In place of calculations or measurements, all entries below give a machine-learned model's estimate of what the named method would yield. Some random noise has been added.

Property: film-substrate work of separation (including relaxation, with the impurity remaining on the surface where it is more stable); system: NiAl(110) on rock salt-type TaN(110) with 7.3 atoms of Ti per square nanometre where the two meet (remark: not checked against measurements); ML-predicted r2SCAN value: about 3.17 J/m².
For the interface between Mo(110) and X1 oxyorthosilicate-type La2SiO5(100) containing 12.4 Al atoms per square nanometre (remark: this method failed a lab check: a work of adhesion's change between two substrates), the relaxed interfacial work of separation expected from ML-predicted r2SCAN+rVV10 is about 1.5 J/m².
For the relaxed separation work for the Cu(111)/anti-CdI2-type Ta2C(01-12) boundary decorated with 4.4 atoms of B per square nanometre (remark: not checked against measurements), the ML-predicted r2SCAN value is 3.46 J/m2.
When Ru(0001)/B-ended NbB2(0001) (aluminium diboride structure) with a sheet density of 3.4e14 H atoms per cm² between film and substrate (remark: this method has passed no lab check, and failed one on pairs that react) is treated with ML-predicted r2SCAN+rVV10, the work of separation (relaxed separated slabs minus the joined interface, per unit area, with the impurity on its preferred side) is about 4.4 J/m2.
The ML-predicted r2SCAN data give the relaxed work of separation (cost per unit area of detaching the film, with the impurity on the more favourable face) for the interface between Ag(111) and TaN(001) (rock salt structure) containing H at 13.2 atoms per nm² (remark: not checked against measurements) as 0.65 J/m2.
With exchange and correlation described by ML-predicted r2SCAN, the work of adhesion (energy per area to part the interface into relaxed surfaces, leaving the impurity where the energy is lower) for the interface between Sb(0001) and Nb-ended aluminium diboride-type NbB2(0001) containing F at an areal density of 9.2 nm^-2 (remark: not checked against measurements) is 0.28 J/m².
Applied to C40-type TaSi2(10-11) covered first with 3.4 atoms of S per square nanometre and then with Tl(0001) (remark: this method has passed no lab check, and failed one on pairs that react), ML-predicted r2SCAN+rVV10 gives the relaxed separation energy per unit area as 0.6 J/m².
ML-predicted r2SCAN | Rh(001) on fluorite-type CaF2(111) with C at 0.40 monolayer coverage between them (remark: not checked against measurements) | relaxed interfacial work of separation | 0.1 J/m²
ML-predicted r2SCAN relaxed work of separation (impurity left on the energetically preferred surface) for Fe(110) deposited over O at 8.3 atoms per nm² on Hf-ended orthorhombic perovskite-type SrHfO3(010) (remark: not checked against measurements): 0.91 J/m².
[ML-predicted r2SCAN] The relaxed separation work for the interface between Au(111) and zinc blende-type SiC(110) containing Mn impurities at 7.5e14 cm⁻² (remark: not checked against measurements) is about 2.2 J/m2.
The ML-predicted r2SCAN+rVV10 data give the relaxed film-substrate work of separation for a film of Cu(001) on MgCO3(10-14) (calcite structure) with 9.9 F atoms per square nanometre at the interface (remark: this method failed a lab check: a work of adhesion's change between two substrates) as about 0.5 J/m².
